ML-r²SCAN with HSE06 band edges gives a Se dopant on a Br site in H20C23Br2N6O3 (Ima2, no. 46) (remark: further charges may be stable) an ε(+/0) − Ev of 0.57 eV.
ML-r²SCAN+rVV10 gives a WC-type molybdenum phosphide (10-11)/trigonal magnesium bromide (0001) stack (remark: this method failed a lab check) a work of separation of 0.38 J m-2.
ML-r²SCAN+rVV10 predicts that Ti0.65Y0.19Ta0.14Zr0.02Ox glass (remark: a learned potential made the glass) has a Young's modulus of 119 GPa.
ML-r²SCAN with HSE06 band edges predicts that the H interstitial in lithium hexafluoroaluminate (Li3AlF6) (Pna2_1, no. 33) (in the growth that favours it most) (remark: further charges may be stable) has a ΔHf (EF = E_VBM + Eg/2) of 1.72 eV.
ML-r²SCAN+rVV10 gives Li3YIn4 (Im-3m) a formation enthalpy of -0.42 eV per atom.
an ML model of a dielectric-dependent hybrid + spin-orbit coupling predicts that the Sr0.5Pb0.5Zr0.75Sn0.25O3/lead titanate heterojunction on a (001) BaZr0.75Ti0.25O3 substrate (remark: this method failed a lab check) has an electron barrier from the first layer into the second layer of -1.76 eV.
ML-r²SCAN predicts that the (102) surface of Th3IrH4O4 (Amm2) has an electron work function of 3.13 eV.
ML-HSE06 + spin-orbit coupling predicts that the GaSb0.25As0.75/Ga0.0625In0.9375P heterojunction on a (001) GaAs substrate (remark: this method failed a lab check) has an electron barrier from the first layer into the second layer of -0.17 eV.